Si(110) covered by YS, with F segregation
functional: ML-r2SCAN with HSE06 band edges
remark: this method failed a lab check
electron barrier: 0.68 eV

SrPd₅Si₂ (Immm), (103) face
functional: an ML model of the study of adsorption in HSE06 (starting from r2SCAN's structures)
adsorption energy of H by HSE06: -0.48 eV

In₃GaMo₆Se₇O₃ (R3), (02-21) face
functional: ML-r2SCAN meta-GGA
ionization potential: 4.94 eV

SnNbS₃ (Pnma)
functional: ML-HSE06 hybrid DFT
estimated band gap: 0.00 eV

Cs₂RbSb₃Cl₁₂F₆ (Pc)
functional: ML-r2SCAN+rVV10
remark: without LO-TO splitting
top optical phonon: 552 cm⁻¹

ordered Mg₀.₅Cd₀.₅SiAs₂ (I-4), vacancy on the cadmium sublattice
functional: ML-HSE06 hybrid DFT
remark: further charges may be stable
transition level above valence band (0/-1): 0.27 eV

MgGaZrN₃ (R3m)
functional: ML-r2SCAN meta-GGA
energy of formation: -1.19 eV per atom

Ca₅InSi₂Ni₂ (P-4m2)
functional: ML-r2SCAN meta-GGA
resistivity at 300 K: 48 μΩ cm

Ca₇Ac₂SnCl₂F₁₄ (C2)
functional: ML-HSE06 hybrid DFT
electronic permittivity: 3.11

TiMn₅ (P-1), (122) face
functional: ML-DFT (PBEsol)
surface energy: 3.20 J/m²

melt-quenched amorphous AlScON (22.6 at.% Al, 20.9 at.% Sc, 39 at.% O and 17.5 at.% N)
functional: ML-r2SCAN meta-GGA
remark: a learned potential made the glass
estimated gap with tail states: 3.01 eV

melt-quenched amorphous hafnium lanthanum zirconium oxide (La/(Hf+La+Zr) = 0.26, Zr/(Hf+La+Zr) = 0.13)
functional: ML-r2SCAN with HSE06's shift
remark: a learned potential made the glass; this method failed a lab check
estimated Tauc gap: 5.40 eV

amorphous Al45W31Y24 oxide
functional: ML-r2SCAN meta-GGA
remark: a learned potential made the glass
static dielectric constant: 11.3

LiSc2TlI8 (C2)
functional: ML-r2SCAN+rVV10
mean electron mass: 2.42 electron masses

GaAs/In₀.₁₂₅Ga₀.₈₇₅As₀.₈₁₂₅Sb₀.₁₈₇₅ heterojunction, (001) orientation, at the in-plane lattice constant of InP
functional: ML-HSE06+SOC
remark: this method failed a lab check
electron barrier from the first layer into the second: -0.05 eV

In2H18C11SN3 (P-1)
functional: ML-r2SCAN and r2SCAN+rVV10
electronic permittivity: 3.14

Hf₈Sc₃AgTe₃O (Cm), (010) face
functional: ML-r2SCAN meta-GGA
work function: 3.60 eV

As₃F (P-3)
functional: ML-r2SCAN+rVV10
remark: without LO-TO splitting
top optical phonon: 399 cm⁻¹

melt-quenched amorphous yttrium phosphorus oxide (P/(Y+P) = 0.39)
functional: ML-r2SCAN+rVV10
remark: a learned potential made the glass
density: 4.30 g/cm³

InGaP (In content 56.25%)/In₀.₆₂₅Al₀.₃₇₅As₀.₆₈₇₅Sb₀.₃₁₂₅ heterojunction, (001) orientation, at the in-plane lattice constant of GaSb
functional: ML-HSE06+SOC
remark: this method failed a lab check
electron barrier from the first layer into the second: 0.12 eV

Cd4CaO5 (I4/m)
functional: ML-PBE0
electronic permittivity: 4.56

melt-quenched amorphous Te-Se-Si-Ge (31 at.% Se, 17 at.% Si and 12 at.% Ge, balance Te)
functional: ML-r2SCAN+D3
remark: a learned potential made the glass
formation energy: -0.12 eV/atom

Zr₃Al₈Zn₃In₆N₂₀ (Pc)
functional: ML-r2SCAN meta-GGA
bulk modulus: 172 GPa

Fe3SeO8 (P2), at 300 K
functional: ML-r2SCAN+U
isotopically pure lattice thermal conductivity: 11.7 W/(m K)

HgSi2Ga2 (R-3m), (01-15) surface
functional: ML-r2SCAN+rVV10
work function: 4.54 eV

Mg₀.₁₈₇₅Cd₀.₁₂₅Zn₀.₆₈₇₅O/Mg₀.₁₈₇₅Cd₀.₀₆₂₅Zn₀.₇₅O heterojunction, (10−10) orientation, at the in-plane lattice constant of ZnO
functional: ML-HSE06+SOC
remark: this method failed a lab check
hole barrier from the first layer into the second: 0.01 eV

Hf₃ScRu₂Au₆ (P4mm)
functional: ML-r2SCAN meta-GGA
shear modulus: 58 GPa

KTi₂VS₆ (P-31m)
functional: ML-r2SCAN meta-GGA
bulk modulus: 31.1 GPa

TaSm₁₀ (Fd-3m), neutral vacancy on the samarium sublattice, Sm-rich
functional: ML-r2SCAN meta-GGA
defect formation energy: 1.45 eV

Th₃SiNi₈Sn₈ (P4/nmm), (100) face
functional: ML-r2SCAN meta-GGA
work function: 4.20 eV

Cs₂CdTiMo₄O₁₆ (P-1), (101) face
functional: ML-r2SCAN meta-GGA
surface energy: 0.24 J/m²

Ba₆SnNb₄O₁₈ (R-3m)
functional: ML-r2SCAN+rVV10
hole mass: 3.9 m_e